At the ML-DFT (r2SCAN) level, a ScGa3C3(10-14) slab (P6_3/mmc) shows an ionization potential of 4.22 eV.
At the ML-DFT (r2SCAN) level, a GeSi2O6(111) slab (Pbcn) shows an ionization potential of 7.83 eV.